Values estimated by a neural network for known or invented materials (not first-principles results).

Calculations on CoTa3(PO4)6 (space group R3) with ML-HSE06 yield an electronic contribution to the dielectric constant of 3.12.
With ML-r2SCAN, we obtain for TaNb3Si2WN9 (space group R3m) a formation energy of -1.09 eV per atom.
With ML-r2SCAN+rVV10, we obtain for the (10-2) Ag3CsGe2Se2S4 surface (space group P21) a surface energy per unit area of 0.37 J m⁻².
With ML-r2SCAN, we obtain for a-La2O3-SiO2-CaO (39.9 mol% La2O3 and 16.8 mol% CaO, balance SiO2) (remark: a learned potential made the glass) a static k value of 17.4.
Calculations on InReTa2 (space group P4/mmm) with ML-r2SCAN yield a shear elastic modulus of 96 GPa.
With an ML model of the study of a defect (r2SCAN, against HSE06's band edges), we obtain for interstitial Pd (Pd_i) in SiC (space group P63mc) (remark: further charges may be stable) a formation energy of the defect with the Fermi level at mid-gap, under growth conditions that favour it of 8.19 eV.
Calculations on Ti3N2S (space group P63/mmc) with ML-r2SCAN, quasi-harmonic to first order yield an αV/3 at 300 K (r2SCAN) of 8.1 ×10⁻⁶ K⁻¹.
With ML-r2SCAN, we obtain for NpPaZn2O8 (space group Cmmm) an effective mass of a hole (m*h) of 1.86 m0.